Machine-learning estimates, not calculations

When R-3m RbSmS2(0001) on F-43m InP(111)B is calculated with surrogate r2SCAN+rVV10, the work of separation is 0.64 J/m².